Machine-learning estimates, not calculations

orthorhombic FeAl3Si2(100) with an orthorhombic V3B4(001) overlayer by estimated r2SCAN+rVV10 -> work of separation 3.56 J/m²
cubic NiAl(111) with a cubic ScSb(100) overlayer by estimated r2SCAN+rVV10 -> work of separation 2.09 J/m²
cubic C(111) with a cubic Fe(111) overlayer by estimated r2SCAN+rVV10 (remark: this method failed a lab check: work of separation) -> work of separation 3.98 J/m²
P6/mmm BaAg5(0001) on P63/mmc RhTe(10-10) by estimated r2SCAN+rVV10 -> work of separation 1.16 J/m²
orthorhombic Sr2PdO3(001) with an orthorhombic Ru5Si3(110) overlayer by estimated r2SCAN+rVV10 (remark: this method failed a lab check: work of separation) -> work of separation 1.6 J/m²
hexagonal CuS(0001) with a cubic Pd3Sn(111) overlayer by estimated r2SCAN+rVV10 -> work of separation 1.58 J/m²
Cu(001)/ReB2(10−10) interface by estimated r2SCAN+rVV10 (remark: this method has passed no lab check, and failed one on pairs that react) -> work of separation 3.96 J/m²
bcc Li(100) with a rock-salt TbAs(100) overlayer by estimated r2SCAN+rVV10 -> work of separation 1.36 J/m²
P63/mmc WS2(0001) on Fm-3m K2SiF6(111) by estimated r2SCAN+rVV10 -> work of separation 0.22 J/m²
Fd-3m LaRu2(100) on F-43m GaN(110) by estimated r2SCAN+rVV10 (remark: this method failed a lab check: work of separation) -> work of separation 2.53 J/m²
half-Heusler LiAlGe(110) with a trigonal Li2CeP2(0001) overlayer by estimated r2SCAN+rVV10 -> work of separation 0.62 J/m²
rhombohedral Sb(0001) with a hexagonal Hf2S(0001) overlayer by estimated r2SCAN+rVV10 -> work of separation 1.79 J/m²